Surrogate-model predictions

wurtzite AlN, Mg_Al-Re_Al pair; ML-predicted HSE06; fixed-charge binding energy for Mg_Al(0) + Re_Al(+2) → Mg_Al–Re_Al(+2): 1.14 eV
wurtzite GaN (space group P63mc), P substituting for Ga in the first coordination shell of F at an interstitial site; ML-predicted HSE06; fixed-charge binding energy for P_Ga(0) + F_i(-1) → P_Ga–F_i(-1): 0.8 eV